RbZr₂P₃O₁₂ in R-3c, no. 167
functional: ML-DFT-HSE06
optical permittivity ε_opt: 2.74

amorphous Sn62La23In15 oxide
functional: ML-DFT-r2SCAN
remark: a learned potential made the glass
static relative permittivity: 16.6

Sb₄O₅Br₂ in P2₁/c, no. 14
functional: ML-DFT-r2SCAN
estimated E_g: 2.89 eV

GaF₃ in Pm-3m, no. 221
functional: ML-DFT-r2SCAN
effective mass of a hole (m*_h): 3.02 m_0

Ba₃KAs₄O₁₂ in C2, no. 5
functional: ML-r2SCAN+rVV10
bulk modulus B: 46.1 GPa

Ir₂Fe₇ in P-31m, no. 162
functional: ML-r2SCAN, quasi-harmonic to first order
direction-averaged linear expansion coefficient α_L(300 K) computed with the r2SCAN functional: 9.2 ×10⁻⁶ K⁻¹

amorphous B69H16O10Si5 at 2.412 g/cm³
functional: ML-r2SCAN+rVV10
remark: a learned potential made the glass
energy of formation from the elements: -0.15 eV atom⁻¹

Al₂ScNi₅ in Cmmm, no. 65
functional: ML-DFT-r2SCAN
Drude plasma frequency: 3.43 eV

ZnC2H4Te in P21
functional: ML-r2SCAN+rVV10
estimated E_g: 3.15 eV

AuMo on amorphous HfSiO4
functional: ML-DFT-r2SCAN
remark: a learned potential made the glass; this method failed a lab check
effective work function: 4.57 eV

Be₄Ba₅Sb₃Br₂Cl₇ in Cc, no. 9
functional: ML-DFT-HSE06
estimated E_g: 2.32 eV

Ta₂Th₂O₉ in C222₁, no. 20
functional: ML-DFT-HSE06
estimated E_g: 4.98 eV

La₄Se₉ in Pca2₁, no. 29, La monovacancy (V_La), growth conditions giving the lowest defect formation energy
functional: ML-r2SCAN+rVV10 with HSE06 band edges
remark: further charges may be stable
defect formation energy at mid-gap: 1.23 eV

LaAl0.5Sc0.5O3/SrZr0.5Sn0.5O3 on Ba0.5Sr0.5Hf0.25Sn0.75O3(001)
functional: an ML model of a dielectric-dependent hybrid with spin–orbit coupling
remark: this method failed a lab check
valence-band offset (LaAl₀.₅Sc₀.₅O₃ minus SrZr₀.₅Sn₀.₅O₃): 0.68 eV

amorphous magnesium silicon tantalum aluminum oxide (Si/(Mg+Si+Ta+Al) = 0.36, Ta/(Mg+Si+Ta+Al) = 0.09, Al/(Mg+Si+Ta+Al) = 0.07)
functional: an ML model of a learned potential
density: 3.37 g/cm³

a-S-Ge-Ga (32 at.% Ge and 12 at.% Ga, balance S)
functional: ML-DFT-HSE06
remark: a learned potential made the glass
estimated bandgap energy with band tails omitted: 2.48 eV

Zn₂Ca₂P₃ in C2/m, no. 12
functional: ML-DFT-r2SCAN
elastic shear modulus: 46.2 GPa

a-Te-Se-Ga (15 at.% Se and 2 at.% Ga, balance Te)
functional: ML-r2SCAN+rVV10
remark: a learned potential made the glass
energy of formation from the elements: 0.09 eV atom⁻¹

NbRh₃/β-Ga₂O₃ (-201)
functional: ML-r2SCAN with HSE06 band edges
remark: this method failed a lab check
E_c − E_F at the interface: 0.39 eV

amorphous silicon strontium tantalum oxide (Sr/(Si+Sr+Ta) = 0.16, Ta/(Si+Sr+Ta) = 0.12)
functional: ML-DFT-r2SCAN
remark: a learned potential made the glass
estimated energy gap including band tails: 4.05 eV

MgS₁₋ₓSeₓ (x = 0.9375)/GaAs₁₋ₓSbₓ (x = 0.125) heterojunction on a (001) GaAs substrate
functional: ML-HSE06 with spin–orbit coupling
remark: this method failed a lab check
conduction-band offset (GaAs₀.₈₇₅Sb₀.₁₂₅ minus MgS₀.₀₆₂₅Se₀.₉₃₇₅): -0.43 eV

ZrTe₃Mo₈Se₁₆ in P-6m2, no. 187
functional: ML-r2SCAN+rVV10
bulk modulus B: 44.9 GPa

a-SiAlYON (18.7 at.% Si, 17.1 at.% Al, 3.1 at.% Y, 47.6 at.% O and 13.4 at.% N)
functional: ML-DFT-r2SCAN
remark: a learned potential made the glass
estimated energy gap including band tails: 3.63 eV

Ga₂InV₃O₁₁ in Cm, no. 8
functional: ML-DFT-r2SCAN
optical permittivity ε_opt: 5.01